Estimated by a model fitted to DFT

estimated r2SCAN+rVV10 gives P-6m2 InSe(0001) on I4/mmm Th2N2Te(101) an interfacial work of separation of 0.49 J m⁻².

estimated r2SCAN+rVV10 predicts that a NbIr3(111)/HfTe2(0001) junction has an interfacial work of separation of 1.17 J m⁻².

estimated r2SCAN+rVV10 gives I-4 Ni3P(110) on P-3m1 BaMg2P2(0001) (remark: this method failed a lab check: work of separation) an interfacial work of separation of 1.46 J m⁻².

estimated r2SCAN+rVV10 gives the Cu(001)–wurtzite-structured AlN(11−20) interface (remark: this method failed its lab check) an interfacial work of separation of 1.86 J m⁻².